These calculated values have been blurred a little, so none is exact

Calculations on an arsenic atom occupying a nitrogen lattice site complexed with a lithium atom occupying a gallium lattice site in wurtzite GaN with approximate hybrid DFT (HSE06) (remark: As_N–Li_Ga can rearrange into a lower defect) yield an Eb for As_N^0 + Li_Ga^2- → (As_N–Li_Ga)^2- (energy released on pairing) of 0.67 eV.